Output of a DFT surrogate for known or invented materials (not first-principles results)

* Bi6MgO7(PO4)2 in C2: ML-r²SCAN shifted to the HSE06 gap + spin-orbit coupling static refractive index n(0) 2.12
* K₃MgCo₂F₉ in P4/mmm: ML-r²SCAN+U shifted to the HSE06 gap static refractive index n(0) 1.464
* Rb₇In₄Au₃Br₈ in P6₃: ML-r²SCAN+rVV10 shifted to the HSE06 gap static refractive index n(0) 2.15
* tetragonal inverse spinel Mg₂SnO₄: ML-r²SCAN shifted to the HSE06 gap static refractive index n(0) 1.77
* C6H10P2O2 in P-1: ML-r²SCAN+rVV10 shifted to the HSE06 gap static refractive index n(0) 1.73
* Tl2MnSiO6 in P-31c: ML-r²SCAN+U+rVV10 shifted to the HSE06 gap static refractive index n(0) 2.39
* Sr₅Ga₂Se₈ in Cmce: ML-r²SCAN+rVV10 shifted to the HSE06 gap static refractive index n(0) 2.35
* BaCa₂P₂ in R3m: ML-r²SCAN+rVV10 shifted to the HSE06 gap static refractive index n(0) 2.50
* BaCd2MgSi2O8 in P21/c: ML-r²SCAN shifted to the HSE06 gap static refractive index n(0) 1.77
* C₆H₆CoCuO₃V in P1̄: ML-r²SCAN+rVV10 shifted to the HSE06 gap static refractive index n(0) 1.99
* NdBO₃ in Pm3̄m: ML-r²SCAN shifted to the HSE06 gap static refractive index n(0) 1.89
* Fr₂LiScF₆ in Fm3̄m: ML-r²SCAN shifted to the HSE06 gap static refractive index n(0) 1.571
* Cs₂CaMgSb₂ in P4̄m2: ML-r²SCAN+rVV10 shifted to the HSE06 gap static refractive index n(0) 2.58
* ordered Ca₃As₁.₅P₀.₅ in P2₁/c: ML-r²SCAN+rVV10 shifted to the HSE06 gap static refractive index n(0) 2.67
* CsCdPbBr₅ in Pnma: ML-r²SCAN+rVV10 shifted to the HSE06 gap static refractive index n(0) 1.95
* ordered ScAgTe₀.₅S₁.₅ in P2₁2₁2₁: ML-r²SCAN shifted to the HSE06 gap static refractive index n(0) 2.91